Approximate values: calculated results with some random noise added.

For substitutional Zn on the Ge site at the GaAs/Ge(001) interface (0.78×10¹⁴ per cm²), the impurity energy at the interface relative to the Ge interior at the approximate r2SCAN meta-GGA level of theory is about -0.81 eV.
The approximate HSE06 hybrid DFT prediction for the E$_{bind}$ (neutral defects, > 0 is attractive) of N on P's site next to Sn on In's site in zinc-blende InP (F-43m) is 0.49 eV.
Density functional theory with approximate r2SCAN meta-GGA puts the barrier to long-range migration in three dimensions for Br migration by the interstitial mechanism in SiC (F-43m, 3C, charge -1) (remark: The final single points moved r2SCAN's barrier by -0.14 eV, so it depends on the k-points, or on which electronic state a run finds) at about 1.0 eV.
For a system consisting of an amorphous Si$_{0.6}$Ti$_{0.4}$O$_{1.71}$N$_{0.19}$/4H-SiC gate stack (remark: a learned potential made the glass), the approximate r²SCAN with hybrid band edges valence-edge offset (hole barrier) is 2.0 eV.
Entry for the vacancy-Al pair (v$_{C}$–Al$_{Si}$) in β-SiC (remark: Al_Si(0) may not be converged): approximate HSE06 hybrid DFT E$_{bind}$ (neutral defects, > 0 is attractive) = 2.85 eV.
